# Neural-network predictions (not calculations)

According to ML-r²SCAN, Ru7Pd (P-6m2, No. 187) (remark: without LO-TO splitting) has a highest optical phonon frequency at Γ of 255 1/cm.

According to ML-r²SCAN+rVV10 with HSE06 band edges, the Fd-3m C(100)/Fm-3m CaTe(100) interface has a ΔEv (film relative to the substrate) of -0.46 eV.

According to an ML model of the study of a defect (r²SCAN, against HSE06's band edges), the H_i defect in TiAlAc2O5N (I4mm, No. 107) (remark: further charges may be stable) has a mid-gap defect formation energy in the most favourable chemical-potential limit of 1.07 eV.

According to ML-r²SCAN, the neutral Vac_Sb defect in GaSb3O6 (P2_1, No. 4) (antimony chemical potential at its upper limit) has an E_f of 4.30 eV.

At the ML-HSE06 level, ThHf2Te3O3 (P-1, No. 2) shows an ε_inf of 8.3.

According to ML-HSE06 + SOC, InxGa1−xAs (x = 0.8125)/InAs1−xPx (x = 0.125), coherently strained to (001)-oriented GaAs (remark: this method failed a lab check) has a ΔEc (second layer relative to the first layer) of 0.02 eV.

According to ML-r²SCAN with HSE06 band edges, the Ag3Sn–c-BN(001) interface (remark: this method failed a lab check) has a Schottky barrier height for electrons of 3.24 eV.

According to ML-r²SCAN+rVV10, V2Te4O13 (C2, No. 5) has a CBM effective mass of 7.0 m_e.